crystal  symmetry  case  method  result
monoclinic VF5 (vanadium fluoride)  Cc  -  ML-r²SCAN+rVV10  estimated direct band gap with SOC 3.16 eV
tetragonal intermetallic CaGa2Au6  I4/m  V_Au (q = 0), Au-rich  ML-DFT (r2SCAN)  E_f (unrelaxed) 0.74 eV
PF3  R3m  -  ML-rev-vdW-DF2  average volume per atom 18.8 Å³/atom
monoclinic PdPtAs4 (palladium platinum arsenide)  P21/c  -  ML-r²SCAN+rVV10  T_vis of a 10 nm film 13.7 %
Ag3BiF6  I4/mmm  -  ML-r²SCAN+U shifted to the HSE06 gap  birefringence at a wavelength of 589 nm 0.0157
tetragonal ordered BaMg1.5Zn0.5O4  P42/nbc  -  ML-r²SCAN+U  electron density-of-states effective mass 1.55 m₀
Sc2CuAl  P2/m  -  ML-DFT (r2SCAN)  hyperbolic spectral bandwidth Δ(ħω) 0.000 eV
monoclinic Si2O3S  P21/m  -  ML-r²SCAN shifted to the HSE06 gap  birefringence at a wavelength of 589 nm 0.101